## Sn4As3/6H-SiC(0001) stack
ML-r2SCAN with HSE06 band edges results
remark: this method failed a lab check
n-SBH: 0.88 eV

## ZrBi on CdTe(001)
ML-r2SCAN with HSE06 band edges results
remark: this method failed a lab check
n-SBH: 0.24 eV

## Yb/AlN(000-1) stack
ML-r2SCAN with HSE06 band edges results
remark: this method failed a lab check
n-SBH: 2.15 eV

## IrGe on diamond(001)
ML-r2SCAN with HSE06 band edges results
remark: this method failed a lab check
n-SBH: 4.75 eV

## TiPt3/Si(001) stack, with segregated Ge
ML-r2SCAN with HSE06 band edges results
remark: this method failed a lab check
n-SBH: 0.60 eV

## PtCoO2/Ge(111) stack
ML-r2SCAN with HSE06 band edges results
remark: this method failed a lab check
n-SBH: 0.36 eV

## YRh2/ZnO(0001) stack
ML-r2SCAN with HSE06 band edges results
remark: this method failed a lab check
n-SBH: -0.43 eV

## MoNi4 on 6H-SiC(000-1)
ML-r2SCAN with HSE06 band edges results
remark: this method failed a lab check
n-SBH: 1.13 eV

## ZrIr3/BAs(110) stack
ML-r2SCAN with HSE06 band edges results
remark: this method failed a lab check
n-SBH: 1.42 eV

## Tm/α-Ga2O3(0001) stack
ML-r2SCAN with HSE06 band edges results
remark: this method failed a lab check; 4f levels left out
n-SBH: -0.01 eV

## PdSn3/diamond(110) stack
ML-r2SCAN with HSE06 band edges results
remark: this method failed a lab check
n-SBH: 4.15 eV

## VRh/diamond(110) stack
ML-r2SCAN with HSE06 band edges results
remark: this method failed a lab check
n-SBH: 4.22 eV

## Ca5Au2/Ge(001) stack
ML-r2SCAN with HSE06 band edges results
remark: this method failed a lab check
n-SBH: 0.26 eV

## Zr5Te4/AlAs(110) stack
ML-r2SCAN with HSE06 band edges results
remark: this method failed a lab check
n-SBH: 0.81 eV

## V3Sb/SiGe(001) stack
ML-r2SCAN with HSE06 band edges results
remark: this method failed a lab check
n-SBH: 0.64 eV

## Er5Ga3 on AlGaAs2(001)
ML-r2SCAN with HSE06 band edges results
remark: this method failed a lab check; 4f levels left out
n-SBH: 0.49 eV

## ZrCr2 on diamond(001)
ML-r2SCAN with HSE06 band edges results
remark: this method failed a lab check
n-SBH: 3.81 eV

## Ni2In3/In2AsP(001) stack
ML-r2SCAN with HSE06 band edges results
remark: this method failed a lab check
n-SBH: 0.00 eV

## V2C/InGaP2(110) stack
ML-r2SCAN with HSE06 band edges results
remark: this method failed a lab check
n-SBH: 0.73 eV

## YGa2 on SiGe(001)
ML-r2SCAN with HSE06 band edges results
remark: this method failed a lab check
n-SBH: 0.38 eV

## Au2Bi on Si(001)
ML-r2SCAN with HSE06 band edges results
remark: this method failed a lab check
n-SBH: 0.64 eV

## LaC2/AlGaAs2(001) stack
ML-r2SCAN with HSE06 band edges results
remark: this method failed a lab check
n-SBH: 0.60 eV

## Ti3Ga on 4H-SiC(000-1)
ML-r2SCAN with HSE06 band edges results
remark: this method failed a lab check
n-SBH: 0.67 eV

## Rh/ZnO(0001) stack
ML-r2SCAN with HSE06 band edges results
remark: this method failed a lab check
n-SBH: 0.93 eV

## Ru2P/β-Ga2O3(100) stack
ML-r2SCAN with HSE06 band edges results
remark: this method failed a lab check
n-SBH: 0.78 eV

## LaPd5/Ge(111) stack
ML-r2SCAN with HSE06 band edges results
remark: this method failed a lab check
n-SBH: 0.64 eV

## V3Pt/Si(110) stack, with segregated Sc
ML-r2SCAN with HSE06 band edges results
remark: this method failed a lab check
n-SBH: 0.40 eV

## RhTe2/Si(001) stack
ML-r2SCAN with HSE06 band edges results
remark: this method failed a lab check
n-SBH: 0.55 eV

## Ho/GaN(10-10) stack
ML-r2SCAN with HSE06 band edges results
remark: this method failed a lab check; 4f levels left out
n-SBH: 0.67 eV

## Pd3Sn/Si(001) stack, with segregated P
ML-r2SCAN with HSE06 band edges results
remark: this method failed a lab check
n-SBH: 0.47 eV

## Ni2B/ZnSe(001) stack
ML-r2SCAN with HSE06 band edges results
remark: this method failed a lab check
n-SBH: 1.25 eV

## Y2C/ZnS(001) stack
ML-r2SCAN with HSE06 band edges results
remark: this method failed a lab check
n-SBH: 0.69 eV